Estimates for ideal, clean interfaces

Task: estimate the ML-predicted r2SCAN+rVV10 result for P6/mmm HfB2(10-11) on I4/mmm Ba2PbO4(001) (remark: this method failed a lab check: work of separation).
Answer: work of separation 1.83 J/m²

Task: estimate the ML-predicted r2SCAN+rVV10 result for SnO(001) (P4/nmm)/CaTiO3(010) (Pnma).
Answer: work of separation 0.46 J/m²

Q: What does ML-predicted r2SCAN+rVV10 give for Cr3C2(001) (Pnma)/CuAlS2(101) (I-42d) (remark: this method failed a lab check: work of separation)?
A: The work of separation is 2.09 J/m².

Q: What does ML-predicted r2SCAN+rVV10 give for P4/mmm NbIr(100) on Pa-3 PtP2(100) (remark: this method failed a lab check: work of separation)?
A: The work of separation is 3.71 J/m².

Task: estimate the ML-predicted r2SCAN+rVV10 result for La4Ti3O12(10-14) (R-3)/MgGeN2(010) (Pna2_1).
Answer: work of separation 1.71 J/m²

Q: What does ML-predicted r2SCAN+rVV10 give for SrCaSn(001) (Pnma)/Bi2SiO5(110) (Cmc2_1)?
A: The work of separation is 1.82 J/m².

Task: estimate the ML-predicted r2SCAN+rVV10 result for CoGa3(111) (P4_2/mnm)/Co(10-10) (P6_3/mmc).
Answer: work of separation 3.22 J/m²

Task: estimate the ML-predicted r2SCAN+rVV10 result for P63/mmc NiAs(10-10) on Pnma NiGe(001).
Answer: work of separation 1.9 J/m²